The following values are all machine-learning estimates of the named functional's results, rather than calculations or measurements. Some random noise has been added.

The table lists the estimated HSE06 trapping energy (energy released when the neutral cluster binds one more neutral interstitial) for the defect in germanium made by adding the Co_i defect to a vacancy with four Mg on neighbouring lattice sites as 1.9 eV.
According to estimated r2SCAN, the dopant segregation energy for Ag (fcc) on Ge(111) with Sb substituting for Ge at the interface (remark: an idealized interface) equals -1.1 eV.
The estimated r2SCAN number for the work of separation (relaxed separated slabs minus the joined interface, per unit area, with the impurity on its preferred side) of a film of TiN(001) on caesium chloride-type RuSi(110) with Mn at a coverage of 0.25 ML at the interface (remark: not checked against measurements) is 2.1 J/m².
If you need the film-substrate work of separation (including relaxation, with the impurity remaining on the surface where it is more stable) for C54-type TiSi2(001) covered first with H at a coverage of 1/3 ML and then with CoAl(110) (remark: not checked against measurements), estimated r2SCAN gives 2.1 J/m².
Estimated HSE06 puts the binding energy (cost of moving the two defects far apart, all species neutral) for substitutional Te immediately neighbouring an interstitial Li atom in Ge at about 0.20 eV.
The estimated HSE06 data give the defect-pair binding energy (all species neutral, positive for attraction) for interstitial Zn and As at a site normally held by O on neighbouring sites in HfSiO4 as about 4.2 eV.
Estimated r2SCAN puts the relaxed separation work for the Cu(001)/litharge-type SnO(001) stack with N at a dose of 1.2e15 cm^-2 between the layers (remark: not checked against measurements) at 0.0 J/m2.
Note on the first-neighbour pair formed by interstitial Ni and one Zr atom in place of a host Si atom in 3C-SiC: pair binding energy (energy of the isolated neutral defects minus that of the neutral pair) with estimated HSE06 is 1.14 eV.
The estimated r2SCAN+rVV10 data give the relaxed work of separation (impurity left on the energetically preferred surface) for an interface holding S at 1/3 monolayer coverage between Na(110) and B-ended aluminium diboride-type TiB2(0001) (remark: this method has passed no lab check, and failed one on pairs that react) as 1.7 J/m².
We consider the Li_i defect sitting between the Ru film and the SiGe(110) surface (remark: an idealized interface), for which the estimated r2SCAN energy of segregation (dopant at the optimal interface site minus dopant in the semiconductor) is -1.6 eV.
The predicted pairwise binding energy for an added Na atom on top of the layer directly beside one Ru atom adsorbed on the sheet in monolayer MoTe2 (remark: all defects neutral), using estimated HSE06, is 1.8 eV.
Note that the estimated r2SCAN best-site segregation energy for an interface between Pt and Si(111) containing Sb substituting for Si (remark: an idealized interface) is about -0.7 eV.
For the Pd(001)/rutile-type SnO2(110) interface with Cl at a coverage of 0.45 ML (remark: not checked against measurements), the estimated r2SCAN separation energy per unit area (after relaxation, impurity kept on the side that minimizes the energy) is 0.2 J/m2.
Our estimated r2SCAN estimate of the relaxed work of adhesion for the Ir(111)/antifluorite-type Na2O(111) interface with N at a dose of 1.2e15 cm^-2 (remark: not checked against measurements) is 0.1 J/m2.
The estimated HSE06 prediction for the defect-defect binding energy of the first-neighbour pair formed by Be on the Ge sublattice and a single Hf interstitial in germanium (remark: all defects neutral) is 2.10 eV.
Within estimated r2SCAN+rVV10, the separation energy per unit area (after relaxation, impurity kept on the side that minimizes the energy) for Ag(001) bonded to WSi2(001) (molybdenum disilicide structure) with an amount of Cl equivalent to 1 ML in between (remark: this method has passed no lab check, and failed one on pairs that react) comes to 1.2 J/m².
The entry for AgMg(110)/ZrO2(111) (baddeleyite structure) with B at a dose of 1.4e15 cm^-2 between film and substrate (remark: not checked against measurements) records the estimated r2SCAN work of separation as 0.76 J/m2.
